{"formula": "H6 Ir1 Pb1 Rb1", "sg": "P3m1", "case": "temperature: 300", "xc": "ML-DFT (r2SCAN)", "mean κ_lat at 300 K with no phonon–isotope scattering (r2SCAN phonon BTE) [W/mK]": 2.35}
{"formula": "Hf1 Mg1 Mn2 O6", "sg": "R3", "xc": "ML-r²SCAN+U", "effective hole mass [m0]": 1.39}